ML-r2SCAN gives the neutral tellurium vacancy (V_Te) in In2Ni3Te2 (#166) (Te-rich) a formation energy of 2.0 eV.
ML-r2SCAN+rVV10 gives the AgDyCl4(010) surface (#2) (remark: 4f levels left out) an ionization potential of 7.1 eV.
an ML model of the study of a defect (r2SCAN, against HSE06's band edges) predicts that a palladium atom occupying a scandium lattice site (Pd_Sc) in Sc2S3 (#70) (remark: further charges may be stable) has a defect's formation energy in mid-gap, under the growth that favours it of 1.1 eV.
ML-HSE06+SOC predicts that the Hg0.125Cd0.125Mg0.75Te/Mg0.6875Zn0.3125Te interface, (001) orientation, at the in-plane lattice constant of In0.3125Al0.6875Sb (remark: this method failed a lab check) has an electron barrier from the first layer into the second of 0.3 eV.
ML-r2SCAN+rVV10 with HSE06 band edges gives a bromine atom occupying a selenium lattice site (Br_Se) in SiSe2 (#72) (in the growth that favours it most) (remark: further charges may be stable) a formation energy with Fermi level in mid gap of 1.5 eV.
ML-r2SCAN+rVV10 predicts that ferroelectric orthorhombic HfO2(210) covered by Li2O(111), lattice match 2 (remark: this method failed a lab check) has a work of separation of 1.5 J/m².
ML-r2SCAN+rVV10 with HSE06 band edges gives SrO(100) contacted by IrGe(001) (remark: this method failed a lab check) an electron barrier of 1.6 eV.
ML-r2SCAN gives amorphous Hf77Fe14Si9 oxide (remark: a learned potential made the glass) a static dielectric constant of 17.
ML-r2SCAN+rVV10 with HSE06 band edges predicts that Fm-3m Au(111) on P-3m1 Tm2O2S(0001) (remark: this method failed a lab check; 4f levels left out) has an electron barrier of 2.5 eV.
ML-HSE06 predicts that NaKSb2O6 (#148) has an estimated band gap of 4.6 eV.
ML-r2SCAN+rVV10 predicts that amorphous Sn0.67Ga0.21Ca0.07Hf0.05O1.82 (remark: a learned potential made the glass) has a Young's modulus of 126 GPa.
ML-r2SCAN gives crystalline PdN in contact with a-HfO2 (remark: a learned potential made the glass) a unrelaxed work of separation of 1.5 J/m².
ML-r2SCAN gives Nb2PbO6 (#60) a shear modulus of 46 GPa.
ML-r2SCAN gives ScY3O6 (#148) a static dielectric constant of 13.
ML-r2SCAN+rVV10 predicts that cubic ZrO2(110) covered by K2SiF6(110) (remark: this method failed a lab check) has a work of separation of 0.7 J/m².
an ML model of the study of a defect (r2SCAN+rVV10, against HSE06's band edges) gives Cr on Ga's site in GaP (F-43m) (remark: further charges may be stable) a defect's formation energy in mid-gap, under the growth that favours it of 1.5 eV.
ML-r2SCAN+rVV10 with HSE06 band edges gives RuAl(110) on YPO4(100) an electron barrier of 3.6 eV.
ML-HSE06 predicts that amorphous Te0.54Se0.18Sb0.16Si0.12 (remark: a learned potential made the glass) has an estimated gap without tail states of 1.5 eV.
ML-HSE06+SOC gives the Ge/In0.0625Al0.8125Ga0.125As interface, (110) orientation, at the in-plane lattice constant of Si0.75Ge0.25 (remark: this method failed a lab check) an electron barrier from the first layer into the second of -0.1 eV.
ML-HSE06 gives Ag4Ta2HF15 (#132) an estimated band gap of 4.3 eV.
ML-r2SCAN+rVV10 gives HgCa10BaSb4As4 (#57) (at 300 K) an isotopically pure lattice thermal conductivity of 1.2 W/(m K).
ML-PBE0 predicts that a carbon atom occupying a nitrogen lattice site (C_N) in BN (#194) (remark: further charges may be stable) has a transition level above valence band (0/-1) of 2.8 eV.
ML-HSEsol predicts that NbScO4 (#2) has an estimated band gap of 5.0 eV.
ML-r2SCAN and r2SCAN+rVV10 predicts that Sn2CaS5 (#59) has a static dielectric constant of 11.